Estimates for ideal, clean interfaces

Within ML-estimated r²SCAN+rVV10, AgScO₂(112̄0) [R3̄m] on Rb₂PtS₂(011) [Immm] is found to have a work of separation of 0.56 J/m².
Within ML-estimated r²SCAN+rVV10, platinum silicide (100) [Pnma] on TmTl(111) [Pm3̄m] is found to have a work of separation of 2.92 J/m².
Within ML-estimated r²SCAN+rVV10, Ta(110) on BaWO4(101) (scheelite structure) (remark: this method failed a lab check: a work of adhesion's change between two substrates) is found to have a work of separation of 0.87 J/m².
V₃B₄(001) [Immm] on cobalt(0001) [P6₃/mmc] was studied in ML-estimated r²SCAN+rVV10, where its work of separation equals 4.9 J/m².
Nb(110) on Y2Si2O7(111) (thortveitite structure) was studied in ML-estimated r²SCAN+rVV10 (remark: this method failed a lab check: a work of adhesion's change between two substrates), where its work of separation equals 1.46 J/m².
Within ML-estimated r²SCAN+rVV10, the corundum-type alumina(112̄0)/bismuth(0001) interface (remark: this method failed a lab check: a work of adhesion's change between two substrates) is found to have a work of separation of 0.37 J/m².
Within ML-estimated r²SCAN+rVV10, Fm-3m ZrN(100) on F-43m InSb(110) (remark: this method failed a lab check: work of separation) is found to have a work of separation of 1.06 J/m².
scandium trialuminide (110) [Pm3̄m] on calcium selenide (100) [Fm3̄m] was studied in ML-estimated r²SCAN+rVV10 (remark: this method failed a lab check: work of separation), where its work of separation equals 0.62 J/m².
Within ML-estimated r²SCAN+rVV10, erbium antimonide (100) [Fm3̄m] on magnesium(101̄0) [P6₃/mmc] is found to have a work of separation of 1.11 J/m².
Within ML-estimated r²SCAN+rVV10, the tungsten monoboride (110)/tungsten(110) interface (remark: this method has passed no lab check, and failed one on pairs that react) is found to have a work of separation of 4.96 J/m².
Pt₃Ge(101) [I4/mcm] on thallium hexachloroplatinate (100) [Fm3̄m] was studied in ML-estimated r²SCAN+rVV10 (remark: this method failed a lab check: work of separation), where its work of separation equals 0.59 J/m².
iron(110) [Im3̄m] on germanium(110) [Fd3̄m] was studied in ML-estimated r²SCAN+rVV10 (remark: this method failed a lab check: work of separation), where its work of separation equals 3.1 J/m².